Surrogate-model predictions

ML-estimated r2SCAN+rVV10 run on R-3m MoB2(10-11) on Pm-3m LiTl(110) finished: work per unit area to separate the interface into two free surfaces = 2.24 J/m2
ML-estimated r2SCAN+rVV10 run on R-3 ZnSnF6(01-12) on a Pnna BiNbO4(010) substrate finished: work per unit area to separate the interface into two free surfaces = 0.25 J/m2
ML-estimated r2SCAN+rVV10 run on Pm-3m TmAu(110) on a P-3m1 PtTe2(0001) substrate finished: work per unit area to separate the interface into two free surfaces = 1.67 J/m2
ML-estimated r2SCAN+rVV10 run on Fm-3m ScB12(111) on P6/mmm SrPd5(0001) finished: work per unit area to separate the interface into two free surfaces = 4.56 J/m2
ML-estimated r2SCAN+rVV10 run on Pm-3m Ti3AlN(110) on P63/mmc Cr2AlC(10-10) finished: work per unit area to separate the interface into two free surfaces = 3.48 J/m2
ML-estimated r2SCAN+rVV10 run on Fm-3m PtSn2(110) on Pm-3m ZrRu(110) finished: work per unit area to separate the interface into two free surfaces = 3.31 J/m2
ML-estimated r2SCAN+rVV10 run on P63/mmc InSe(0001) on a Fm-3m ZrO2(110) substrate finished: work per unit area to separate the interface into two free surfaces = 0.52 J/m2
ML-estimated r2SCAN+rVV10 run on P-6m2 MoC(10-10) on a Fddd Ag2SO4(111) substrate (remark: this method failed a lab check: work of separation) finished: work per unit area to separate the interface into two free surfaces = 1.35 J/m2
ML-estimated r2SCAN+rVV10 run on P63/mcm Zr5Al3C(10-10) on a Fm-3m Rh(100) substrate finished: work per unit area to separate the interface into two free surfaces = 5.51 J/m2
ML-estimated r2SCAN+rVV10 run on Fm-3m VH2(111) on a P63/mmc Sm(0001) substrate finished: work per unit area to separate the interface into two free surfaces = 2.29 J/m2
ML-estimated r2SCAN+rVV10 run on Pm-3m ScPt3(100) on a Fm-3m NaBr(110) substrate (remark: this method failed a lab check: work of separation) finished: work per unit area to separate the interface into two free surfaces = 0.68 J/m2
ML-estimated r2SCAN+rVV10 run on Pm-3m TmIn3(100) on an I4/mmm SnF4(001) substrate (remark: this method failed a lab check: work of separation) finished: work per unit area to separate the interface into two free surfaces = 1.86 J/m2
ML-estimated r2SCAN+rVV10 run on Pm-3m SrMg(111) on Pnma LaYO3(110) (remark: this method failed a lab check: work of separation) finished: work per unit area to separate the interface into two free surfaces = 1.37 J/m2
ML-estimated r2SCAN+rVV10 run on P63/mmc Tc(10-10) on a Fm-3m ThP(100) substrate finished: work per unit area to separate the interface into two free surfaces = 2.88 J/m2
ML-estimated r2SCAN+rVV10 run on P63mc GaN(0001)A on a P3221 SiO2(10-10) substrate finished: work per unit area to separate the interface into two free surfaces = 3.52 J/m2
ML-estimated r2SCAN+rVV10 run on Pm-3m Po(100) on an I41/amd HfSiO4(110) substrate (remark: this method failed a lab check: work of separation) finished: work per unit area to separate the interface into two free surfaces = 0.39 J/m2
ML-estimated r2SCAN+rVV10 run on C2/m Hf2Te(001) on a Pm-3m LaZn(110) substrate finished: work per unit area to separate the interface into two free surfaces = 1.38 J/m2
ML-estimated r2SCAN+rVV10 run on R32 Ni3Se2(10-11) on a Fd-3m ScNi2(100) substrate finished: work per unit area to separate the interface into two free surfaces = 2.79 J/m2
ML-estimated r2SCAN+rVV10 run on P63/mmc Os(10-10) on a Fm-3m HoN(100) substrate (remark: this method failed a lab check: work of separation) finished: work per unit area to separate the interface into two free surfaces = 2.66 J/m2
ML-estimated r2SCAN+rVV10 run on P-3m1 SrMg2Sb2(0001) on a R-3m KLaTe2(10-11) substrate finished: work per unit area to separate the interface into two free surfaces = 0.41 J/m2
ML-estimated r2SCAN+rVV10 run on P63/mmc C(0001) on a P63/mmc MoS2(0001) substrate (remark: this method failed a lab check: work of separation) finished: work per unit area to separate the interface into two free surfaces = 0.38 J/m2
ML-estimated r2SCAN+rVV10 run on I4/mcm CuAl2(101) on P-3m1 ZrSe2(0001) (remark: this method failed a lab check: work of separation) finished: work per unit area to separate the interface into two free surfaces = 0.62 J/m2
ML-estimated r2SCAN+rVV10 run on P6/mmm TaB2(10-11) on Fm-3m NaBr(100) (remark: this method failed a lab check: work of separation) finished: work per unit area to separate the interface into two free surfaces = 0.41 J/m2
ML-estimated r2SCAN+rVV10 run on I4/mmm CaO2(001) on an Aea2 Si2CN4(100) substrate finished: work per unit area to separate the interface into two free surfaces = 1.34 J/m2
ML-estimated r2SCAN+rVV10 run on Pm-3n V3Si(100) on a R32 Ni3S2(10-11) substrate finished: work per unit area to separate the interface into two free surfaces = 3.39 J/m2
ML-estimated r2SCAN+rVV10 run on Fm-3m Au(111) on a Pmn21 WTe2(001) substrate finished: work per unit area to separate the interface into two free surfaces = 0.64 J/m2
ML-estimated r2SCAN+rVV10 run on Fm-3m Cu(111) on Pnma GeSe(001) (remark: this method failed a lab check: work of separation) finished: work per unit area to separate the interface into two free surfaces = 0.99 J/m2
ML-estimated r2SCAN+rVV10 run on Fm-3m Cu(111) on a Pm-3m Ca3PN(110) substrate (remark: this method failed a lab check: work of separation) finished: work per unit area to separate the interface into two free surfaces = 1.12 J/m2
ML-estimated r2SCAN+rVV10 run on P-3m1 PdTe2(0001) on a Pbcn W2C(101) substrate finished: work per unit area to separate the interface into two free surfaces = 2.66 J/m2
ML-estimated r2SCAN+rVV10 run on P63mc ZnO(0001)A on a P63/mmc Al5C3N(0001) substrate finished: work per unit area to separate the interface into two free surfaces = 2.68 J/m2
ML-estimated r2SCAN+rVV10 run on F-43m LiZnN(110) on a Pbam Pb3O4(100) substrate finished: work per unit area to separate the interface into two free surfaces = 1.42 J/m2
ML-estimated r2SCAN+rVV10 run on Immm CsO(011) on a Pnnm FeAs2(010) substrate finished: work per unit area to separate the interface into two free surfaces = 0.4 J/m2